In4NiB4Pt [P4/mmm], (100) surface by ML-DFT (r2SCAN) => tensile surface stress averaged over directions 0.76 N/m
CaSc2Mg [P4mm] by ML-DFT (r2SCAN) => colour CIELAB (L*) 80.6
Mg14CdCoO16 [P4/mmm] by ML-r²SCAN+U shifted to the HSE06 gap => refractive index at long wavelengths 1.75
C14H15O22Zn4Sc3 [P-1] by ML-r²SCAN+rVV10 => distance to the next conduction band 0.04 eV